{"compound": "Ge9O4N7", "space_group": "P21", "system": "(001) surface", "method": "ML-r2SCAN meta-GGA", "ionization energy [eV]": 5.65}
{"compound": "Sr3Mn2Al6Zn5S19", "space_group": "R32", "method": "ML-r²SCAN+U+rVV10", "formation energy [eV atom⁻¹]": -1.37}